Crystal, Space group, System, Theory, Remark, Acceptor ionization energy (0/-1) [eV]
SrGa2P2, #194, Mg atom occupying a Ga lattice site, ML-hybrid DFT (HSE06), further charges may be stable, 0.0